Estimated by a model fitted to DFT

a cubic Fe(111)/face-centered cubic Ag(111) stack was studied in surrogate r2SCAN+rVV10, where its work of separation W_sep equals 2.4 J/m².
Within surrogate r2SCAN+rVV10, a cubic LaB6(111)/tetragonal Ta5Si3(101) stack is found to have a work of separation W_sep of 3 J/m².
a fcc Co(100)/cubic Rb2TeCl6(111) stack was studied in surrogate r2SCAN+rVV10 (remark: this method failed a lab check: work of separation), where its work of separation W_sep equals 1 J/m².
P4mm BaTiO3(100) on Fm-3m NaI(100) was studied in surrogate r2SCAN+rVV10, where its work of separation W_sep equals 0.4 J/m².
a tetragonal Mo5Si3(101)/cubic Ir(111) stack was studied in surrogate r2SCAN+rVV10, where its work of separation W_sep equals 5.2 J/m².
Cmcm CaAg(001) on P63/mmc Mg(10-10) was studied in surrogate r2SCAN+rVV10, where its work of separation W_sep equals 1.4 J/m².
Within surrogate r2SCAN+rVV10, a NaCl-type TbTe(100)/hexagonal VB2(10-12) stack is found to have a work of separation W_sep of 2.2 J/m².
Within surrogate r2SCAN+rVV10, a hexagonal NdGa2(10-11)/hexagonal Li3P(10-10) stack (remark: this method failed a lab check: work of separation) is found to have a work of separation W_sep of 1.1 J/m².
Within surrogate r2SCAN+rVV10, P42/mnm CoGa3(001) on P63/mcm Zr5Al3C(10-10) is found to have a work of separation W_sep of 3.1 J/m².
a cubic Ir(111)/hexagonal Hf3Al3C5(0001) stack was studied in surrogate r2SCAN+rVV10, where its work of separation W_sep equals 4.6 J/m².
Within surrogate r2SCAN+rVV10, an orthorhombic SnS(100)/cubic CdS(110) stack is found to have a work of separation W_sep of 0.3 J/m².
P-6m2 MoC(10-10) on Ia-3 In2O3(110) was studied in surrogate r2SCAN+rVV10 (remark: this method failed a lab check: work of separation), where its work of separation W_sep equals 2 J/m².